1. B3C30Xe2Br10N6F24 (P4/m): ML-r²SCAN+rVV10 formation energy -0.77 eV per atom
2. InGaAs (In fraction 0.9375)/AlSb interface on InP(001): ML-HSE06+SOC (remark: this method failed a lab check) hole barrier from the first layer into the second -0.33 eV
3. amorphous SiCdO3 on InGaAs2: ML-r²SCAN with hybrid band edges (remark: a learned potential made the glass; this method failed a lab check) electron barrier 1.33 eV
4. FeSc5Zr2Ta8O32 (P2): ML-HSE06 formation energy -3.22 eV per atom